Estimated by a model fitted to DFT

[surrogate r2SCAN+rVV10] TaAs(001) [I4₁md] on a TbAsO₄(110) [I4₁/amd] substrate (remark: this method failed a lab check: work of separation): interface separation energy = 1.95 J m⁻²